Surrogate-model predictions

Calculations on I4/mmm NbGa3(101) on Pnma NiGe(101) with ML-predicted r2SCAN+rVV10 yield a work of separation W_sep of 2.92 J m-2.
Calculations on the hexagonal MoC(10-11)/tetragonal BaMoO4(101) interface with ML-predicted r2SCAN+rVV10 (remark: this method failed a lab check: work of separation) yield a work of separation W_sep of 1.11 J m-2.
With ML-predicted r2SCAN+rVV10, we obtain for the cubic PbSe(111)/tetragonal CaWO4(001) interface a work of separation W_sep of 0.31 J m-2.
With ML-predicted r2SCAN+rVV10, we obtain for the hexagonal Re(0001)/tetragonal Ta4N5(001) interface a work of separation W_sep of 2.99 J m-2.